Estimates for ideal, clean interfaces

Calculations on V6Si5(110) [Ibam] on tin dioxide (101) [P42/mnm] with surrogate r2SCAN+rVV10 (remark: this method failed a lab check: work of separation) yield a work of separation of 2.9 J/m².

Calculations on tantalum nitride (10-10) [P-62m] on LaMg3(110) [Fm-3m] with surrogate r2SCAN+rVV10 yield a work of separation of 3.2 J/m².

With surrogate r2SCAN+rVV10, we obtain for palladium silicide (0001) with a lead(111) overlayer (remark: this method has passed no lab check, and failed one on pairs that react) a work of separation of 1.8 J/m².

Calculations on zirconium monosulfide (001) [P4/nmm] on PZT 50/50 (110) [I4mm] [perovskite (100)] with surrogate r2SCAN+rVV10 (remark: this method failed a lab check: work of separation) yield a work of separation of 0.9 J/m².